Predictions of a model fitted to DFT for possibly hypothetical materials (not simulated directly).

Within ML-r²SCAN+rVV10, a-TiO2-La2O3-SiO2 (14.9 mol% La2O3 and 13.8 mol% SiO2, balance TiO2) (remark: a learned potential made the glass) is found to have a Young modulus of 101 GPa. orthorhombic BiPdZn(011) surface (Pnma) was studied in ML-r²SCAN+rVV10, where its work function equals 4.3 eV. Within ML-DFT-r2SCAN, a CaTi/a-ZrO2 gate stack (remark: a learned potential made the glass) is found to have a W_sep (unrelaxed) of 3.7 J m⁻². orthorhombic Ba2Ga6IrNi2Ru2 (Pmm2) was studied in ML-DFT-r2SCAN, where its formation enthalpy equals -0.5 eV/atom. Within ML-r²SCAN+rVV10 on a learned potential's paths, Au migration by the interstitial mechanism in Au18Al17PS36 (P-3m1) (charge: 2, path: the easiest) is found to have an activation barrier for hopping of 0.5 eV. rhombohedral Al7Na6 (R-3m) was studied in ML-r²SCAN, quasi-harmonic to first order, where its average linear CTE at 300 K (r2SCAN) equals 28 ppm/°C. Within an ML model of a dielectric-dependent hybrid with spin–orbit coupling, BiSc0.5Al0.5O3/AgSbO3 grown on SrTiO3(001) (remark: this method failed a lab check) is found to have a CBO (second layer relative to the first layer) of -2.4 eV. Rh migration by the interstitial mechanism in Rh3Al (Pm-3n) (path: the easiest) was studied in ML-r²SCAN on a learned potential's paths, where its activation barrier for hopping equals 0.4 eV.